Q: What does ML-r2SCAN give for GaGeO$_2$ (#166)?
A: The √⟨v_F²⟩ is 12.4 ×10⁵ m/s.

Task: estimate the ML-HSE06 result for SrGeAs$_8$O$_{12}$F$_6$ (#10).
Answer: predicted band gap including spin-orbit coupling 4.89 eV

Task: estimate the ML-r2SCAN+rVV10 result for Sn$_4$Sb$_3$Se (#65).
Answer: solar absorptance of an opaque sample 24.2 %

Q: What does ML-r2SCAN with HSE06 band edges give for the NiSi/GaN (0001) interface (remark: this method failed a lab check)?
A: The Schottky barrier height for holes is 2.21 eV.